## amorphous 47.5SiO$_2$-39.5MgO-13Al$_2$O$_3$ (mol%)
ML-r2SCAN results
remark: a learned potential made the glass
formation energy: -3.0 eV/atom

## amorphous 45.6SiO$_2$-43.3MgO-6.1Ta$_2$O$_5$-5Al$_2$O$_3$ (mol%)
ML-r2SCAN results
remark: a learned potential made the glass
formation energy: -2.9 eV/atom

## amorphous Si$_{20}$Se$_{44}$Te$_{36}$
ML-r2SCAN+D3 results
remark: a learned potential made the glass
formation energy: -0.2 eV/atom

## amorphous Si69Mg23Pa8 oxynitride with 14% N
ML-r2SCAN results
remark: a learned potential made the glass
formation energy: -2.6 eV/atom

## amorphous Ta$_{0.52}$Si$_{0.3}$Y$_{0.18}$O$_{1.085}$N$_{0.723}$
ML-r2SCAN results
remark: a learned potential made the glass
formation energy: -2.3 eV/atom

## amorphous 35.1Sc$_2$O$_3$-44.6GeO$_2$-20.3MgO (mol%)
ML-r2SCAN results
remark: a learned potential made the glass
formation energy: -3.0 eV/atom

## amorphous Y57As43 oxide
ML-r2SCAN results
remark: a learned potential made the glass
formation energy: -3.0 eV/atom

## amorphous Al$_{0.7}$Ta$_{0.22}$Mg$_{0.08}$O$_{1.328}$N$_{0.234}$
ML-r2SCAN results
remark: a learned potential made the glass
formation energy: -2.7 eV/atom